Machine-learning estimates, not calculations

We ran ML-r2SCAN+rVV10 on TiN(001) on Y2SiO5(001) (X2 oxyorthosilicate structure) (remark: this method failed a lab check: a work of adhesion's change between two substrates) and found that its interface separation energy is 0.97 J/m².

When R-3m PtCoO2(11-20) on Pnnm CaBr2(100) is calculated with ML-r2SCAN+rVV10 (remark: this method failed a lab check: work of separation), the work of separation per unit area is 0.71 J/m².

We ran ML-r2SCAN+rVV10 on Fm-3m TiC(100) on F-43m TbNiSb(100) (remark: this method failed a lab check: work of separation) and found that its work of separation per unit area is 2.07 J/m².

When a Cu2SnTe3(121)/CuAu3(111) stack is calculated with ML-r2SCAN+rVV10, the work of separation per unit area is 1.23 J/m².

We ran ML-r2SCAN+rVV10 on Fm-3m Rh(111) on Ima2 Ca2Ga2O5(010) (remark: this method failed a lab check: work of separation) and found that its work of separation per unit area is 1.76 J/m².

We ran ML-r2SCAN+rVV10 on an Y3Ge5(001)/tetragonal BaTiO3(100) stack (remark: this method failed a lab check: work of separation) and found that its work of separation per unit area is 1.26 J/m².

We ran ML-r2SCAN+rVV10 on a CoGa3(111)/Ga(001) stack and found that its work of separation per unit area is 1.74 J/m².

When Immm V3B4(001) on F-43m YPtSb(100) is calculated with ML-r2SCAN+rVV10 (remark: this method failed a lab check: work of separation), the work of separation per unit area is 2.82 J/m².

When a VB(010)/V3Ge(100) stack is calculated with ML-r2SCAN+rVV10, the work of separation per unit area is 5.13 J/m².

When Pt(001) in contact with Ti-terminated TiB2(0001) (aluminium diboride type) is calculated with ML-r2SCAN+rVV10 (remark: this method has passed no lab check, and failed one on pairs that react), the interface separation energy is 7.16 J/m².

When a Zr2InN(10-10)/Mo3Ge(100) stack is calculated with ML-r2SCAN+rVV10, the work of separation per unit area is 2.55 J/m².

We ran ML-r2SCAN+rVV10 on a Li2O(111)/CaZnF4(101) stack and found that its work of separation per unit area is 0.9 J/m².